Output of a DFT surrogate (not simulated directly)

[ML-r²SCAN] VRu3 in C2/m, (010) surface: surface energy = 2.75 J/m²
[ML-r²SCAN] Lu2La4WN8 in Imm2, (312) surface: surface energy = 1.15 J/m²
[ML-r²SCAN] VNb2Zn(001) slab in Pmmm: surface energy = 1.98 J/m²
[ML-r²SCAN] CaBeB(10-11) slab in P-6m2: surface energy = 0.84 J/m²